Predictions of a model fitted to DFT for known or invented materials (not first-principles results):

ML-r2SCAN+rVV10 with HSE06 band edges run on film of P-4m2 InGaP2(001) [zincblende (100)] on I-42d CuInS2(110) finished: valence-band edge of InGaP2 above that of CuInS2 = 0.1 eV
ML-r2SCAN+rVV10 with HSE06 band edges run on film of Fm-3m NaCl(110) on F-43m ZnTe(110), lattice match 2 finished: valence-band edge of NaCl above that of ZnTe = -3.6 eV
ML-r2SCAN+rVV10 with HSE06 band edges run on I4/mmm OsAl2(001) on F-43m ZnS(111)A, fit 2 finished: valence-band edge of OsAl2 above that of ZnS = 1.6 eV
ML-r2SCAN+rVV10 with HSE06 band edges run on film of Fm-3m CaO(100) on Pnma GdGaO3(001) (remark: 4f levels left out) finished: valence-band edge of CaO above that of GdGaO3 = 0.8 eV
ML-r2SCAN+rVV10 with HSE06 band edges run on film of R-3m B6As(0001) on R-3m RbSmO2(0001) (remark: 4f levels left out) finished: valence-band edge of B6As above that of RbSmO2 = -1.5 eV
ML-r2SCAN+rVV10 with HSE06 band edges run on Pnnm InS(010) on P42/m PdS(001) finished: valence-band edge of InS above that of PdS = -0.1 eV
ML-r2SCAN+rVV10 with HSE06 band edges run on film of P4mm BaTiO3(110) on Fm-3m PbTe(110) finished: valence-band edge of BaTiO3 above that of PbTe = -2.7 eV
ML-r2SCAN+rVV10 with HSE06 band edges run on C2 BaTi2O5(10-1) on R-3m KLaO2(10-14), fit 3 finished: valence-band edge of BaTi2O5 above that of KLaO2 = -0.1 eV
ML-r2SCAN+rVV10 with HSE06 band edges run on film of F-43m TbNiSb(110) on Fm-3m CdO(100) (remark: 4f levels left out) finished: valence-band edge of TbNiSb above that of CdO = 1.9 eV
ML-r2SCAN+rVV10 with HSE06 band edges run on film of P-3m1 La2O2S(01-11) on P42/m PdS(110) finished: valence-band edge of La2O2S above that of PdS = -0.3 eV
ML-r2SCAN+rVV10 with HSE06 band edges run on Pnma YFeO3(110) on I4/mmm Bi2O2Te(101), fit 3 finished: valence-band edge of YFeO3 above that of Bi2O2Te = -2.1 eV
ML-r2SCAN+rVV10 with HSE06 band edges run on film of Fm-3m CaF2(110) on F-43m InP(110) finished: valence-band edge of CaF2 above that of InP = -5.1 eV
ML-r2SCAN+rVV10 with HSE06 band edges run on P31c Si3N4(10-10) on P4/nmm BiOF(001) finished: valence-band edge of Si3N4 above that of BiOF = 1.8 eV
ML-r2SCAN+rVV10 with HSE06 band edges run on film of I-42d AgInS2(101) on P63/m Ca5P3O12F(11-20) finished: valence-band edge of AgInS2 above that of Ca5P3O12F = 2.5 eV
ML-r2SCAN+rVV10 with HSE06 band edges run on film of I-4 Cu2ZnGeTe4(001) on P63mc ZnO(10-10) finished: valence-band edge of Cu2ZnGeTe4 above that of ZnO = 2.1 eV
ML-r2SCAN+rVV10 with HSE06 band edges run on film of R-3m AgScO2(01-12) on P63/mmc MoTe2(0001) finished: valence-band edge of AgScO2 above that of MoTe2 = -0.9 eV
ML-r2SCAN+rVV10 with HSE06 band edges run on film of R-3c AlF3(10-14) on P4mm BaTiO3(110), lattice match 3 finished: valence-band edge of AlF3 above that of BaTiO3 = -3.6 eV
ML-r2SCAN+rVV10 with HSE06 band edges run on Imma Zn2SnO4(100) [spinel (110)] on I-42d CdSnAs2(110) finished: valence-band edge of Zn2SnO4 above that of CdSnAs2 = -2.1 eV
ML-r2SCAN+rVV10 with HSE06 band edges run on film of P63cm GdInO3(11-20) on Fd-3m Si(100), lattice match 4 (remark: 4f levels left out) finished: valence-band edge of GdInO3 above that of Si = -2.8 eV
ML-r2SCAN+rVV10 with HSE06 band edges run on film of Fm-3m NaCl(100) on Fd-3m MgAl2O4(111) finished: valence-band edge of NaCl above that of MgAl2O4 = -1.1 eV
ML-r2SCAN+rVV10 with HSE06 band edges run on film of I41/a HfGeO4(001) on Fm-3m SrF2(111) finished: valence-band edge of HfGeO4 above that of SrF2 = 1.7 eV
ML-r2SCAN+rVV10 with HSE06 band edges run on R-3c AlF3(0001) on P212121 As2O5(101) finished: valence-band edge of AlF3 above that of As2O5 = -2.8 eV
ML-r2SCAN+rVV10 with HSE06 band edges run on film of I41/amd Mg2NF(001) on F-43m TiCoSb(110) finished: valence-band edge of Mg2NF above that of TiCoSb = -1.6 eV
ML-r2SCAN+rVV10 with HSE06 band edges run on film of Fd-3m Si(100) on I4/mmm Ba4Sb2O(101) finished: valence-band edge of Si above that of Ba4Sb2O = 0.0 eV